ML-HSE06 hybrid DFT predicts that rhombohedral Al$_8$HfC$_7$ (R$\bar{3}$m) has a predicted energy gap of 0.3 eV.

ML-HSE06 hybrid DFT gives trigonal Ca$_7$NiO$_8$ (P$\bar{3}$1m) a predicted energy gap of 4.7 eV.

ML-HSE06 hybrid DFT predicts that hexagonal Mn$_3$Ba$_5$O$_{12}$F (P6$_3$/m) has a predicted energy gap of 3.6 eV.

ML-HSE06+D3 predicts that NaGaTe2 (I-42d) has a predicted energy gap of 2.3 eV.

ML-HSE06 hybrid DFT gives Ag2PbSeS2 (Cc) a predicted energy gap of 0.4 eV.

ML-HSE06 hybrid DFT gives Ba3B2N4 (Immm) a predicted energy gap of 2.5 eV.

ML-HSE06 hybrid DFT predicts that Zr2NbBi (P4/mmm) has a predicted energy gap of 0.0 eV.

ML-HSE06 hybrid DFT predicts that CaCdGaF7 (C2/c) has a predicted energy gap of 6.9 eV.

ML-HSE06 hybrid DFT gives orthorhombic Ga$_2$LiN$_2$ (Cmce) a predicted energy gap of 2.3 eV.

ML-HSE06 hybrid DFT predicts that Ca3V12S29(BS3) (P1) has a predicted energy gap of 1.1 eV.

ML-HSE06 hybrid DFT predicts that trigonal Mn$_2$H$_2$F$_3$Cl (P3m1) has a predicted energy gap of 4.9 eV.

ML-HSE06 hybrid DFT gives monoclinic NH$_4$BiTa$_2$O$_7$ (P2$_1$/c) a predicted energy gap of 4.3 eV.